Estimates for ideal, clean interfaces

With estimated r2SCAN+rVV10, we obtain for P63/mmc BN(0001) on Fm-3m PbTe(100) a W_sep of 0.3 J m-2.